Predictions of a model fitted to DFT for known or invented materials:

[ML-r²SCAN] Hf2TiN2O11 (P-1), v(Hf)⁰ center, Hf-rich limit: E_f = 15.36 eV
[ML-r²SCAN] Y2MnBBi (Cmcm), v(B)⁰ center, B-rich limit: E_f = 1.75 eV
[ML-r²SCAN] Ba8RhPd5 intermetallic (I-4), v(Pd)⁰ center, Pd-rich limit: E_f = 0.70 eV
[ML-r2SCAN+rVV10] BaSr3Pd intermetallic (Cmc21), v(Sr)⁰ center, Sr-rich limit: E_f = 1.27 eV
[ML-r²SCAN] BaSn2PbO6 (barium tin lead oxide) (P63mc), v(O)⁰ center, O-rich limit: E_f = 3.76 eV
[ML-r²SCAN] Sr3CdPtO6 (strontium cadmium platinum oxide) (R-3c), v(Pt)⁰ center, Pt-rich limit: E_f = 5.48 eV
[ML-r²SCAN] Sc4CoNi3 intermetallic (Pmmm), v(Co)⁰ center, Co-rich limit: E_f = 1.05 eV
[ML-r²SCAN] MoAlB (molybdenum aluminum boride) (I41/amd), v(Al)⁰ center, Al-rich limit: E_f = 1.25 eV
[ML-r2SCAN+rVV10] InP (indium phosphide) (Pbca), v(In)⁰ center, In-rich limit: E_f = 4.17 eV
[ML-r²SCAN] Ba4La2Cu6O13 (Fmmm), neutral Cu vacancy, Cu-rich: E_f = 1.58 eV
[ML-r²SCAN] Zr6Co2PoN3 (Fd-3m), v(N)⁰ center, N-rich limit: E_f = 3.93 eV
[ML-r²SCAN] Ir2PdTa4 intermetallic (I-43m), v(Pd)⁰ center, Pd-rich limit: E_f = 2.50 eV
[ML-r2SCAN+rVV10] KLa2CuS4 (Cmcm), neutral S vacancy, S-rich: E_f = 4.21 eV
[ML-r²SCAN] EuHgZn intermetallic (P63mc), v(Hg)⁰ center, Hg-rich limit: E_f = 1.38 eV
[ML-r²SCAN] Ba4HfTi3O12 (I4mm), neutral Hf vacancy, Hf-rich: E_f = 15.10 eV
[ML-r²SCAN] Tl2U2O7 (thallium uranium oxide) (C2/m), v(O)⁰ center, O-rich limit: E_f = 3.57 eV